Predictions of a model fitted to DFT for real and hypothetical materials (not simulated directly)

ML-HSE06 predicts that Y2GeO5 in C2/c has an estimated band gap of 5.8 eV.
ML-HSE06 gives Ba2CeO4 in Pbam an estimated band gap of 4.1 eV.
ML-HSE06 predicts that Gd2SnO5 in Pnma has an estimated band gap of 4.3 eV.
ML-HSE06 gives Sc4C2SBr in P-6m2 an estimated band gap of 0.0 eV.
ML-HSE06 gives KLaTeO5 in Pnma an estimated band gap of 4.2 eV.
ML-HSE06 gives SrLa2GaO4N in I4/mcm an estimated band gap of 3.2 eV.
ML-DD-r2SCANH with spin-orbit coupling gives InFe7S12 in P21/c an estimated band gap of 1.3 eV.
ML-HSE06 gives Cs5Ba2Cu2Cl11 in P213 an estimated band gap of 4.5 eV.